Properties predicted by machine learning for materials that may not exist:

When orthorhombic IrPd₂Rh₉ (#62) is calculated with ML-r²SCAN, the C11 is 436 GPa. When orthorhombic ScGaAs₂ (#63) is calculated with ML-r²SCAN, the plasma frequency along the direction where it is highest is 4.22 eV.